Y₄InSe₃ (I4/mmm) | ML-r²SCAN+rVV10 | C12: 22 GPa
Ca₆TiSb₂ (P6̄2m) | ML-r2SCAN meta-GGA | C12: 25 GPa